Q: What does ML-r²SCAN give for Sr2Ga10Ag17Sn4 in C2/m?
A: The permittivity at 633 nm (ε1) is -18.9.